Predictions of a model fitted to DFT (not first-principles results):

When the point defect Sn<sub>Ag</sub> in SnBiAgS<sub>3</sub> (#11) is calculated with ML-HSE06 hybrid DFT (remark: further charges may be stable), the trap level E<sub>t</sub> − E<sub>v</sub> (+/0) is 1.36 eV.